KMn2Si8Ge3P13 (space group P-1), point defect K_P
functional: ML-r2SCAN with HSE06 band edges
remark: further charges may be stable
ε(−1/0) − Ev: 0.74 eV

Ag2ZnSiTe4 (space group I-42m), point defect V_Ag
functional: ML-r2SCAN+rVV10 with HSE06 band edges
remark: further charges may be stable
ε(−1/0) − Ev: 0.05 eV

Cu2YGaTe2Se2 (space group C2), Mg on Ga's site
functional: ML-r2SCAN+rVV10 with HSE06 band edges
remark: further charges may be stable
ε(−1/0) − Ev: 0.03 eV

CsHgAlSe3 (space group C2/c), point defect H_i
functional: ML-HSE06 hybrid DFT
remark: further charges may be stable
ε(−1/0) − Ev: 1.63 eV

ordered ZnGe0.5Si0.5As2 (space group I-4), point defect B_Si
functional: ML-r2SCAN+rVV10 with HSE06 band edges
remark: further charges may be stable
ε(−1/0) − Ev: 0.01 eV

TlVO(SO4)2 (space group P212121), point defect Si_V
functional: ML-DD-RSH-CAM
remark: further charges may be stable
ε(−1/0) − Ev: 2.77 eV

K2Si2Au2Se3S4 (space group Cc), Sc on Se's site
functional: ML-r2SCAN with HSE06 band edges
remark: further charges may be stable
ε(−1/0) − Ev: 1.67 eV

indium oxide (space group Ia-3), point defect Co_In
functional: ML-HSE06 hybrid DFT
remark: further charges may be stable
ε(−1/0) − Ev: 1.84 eV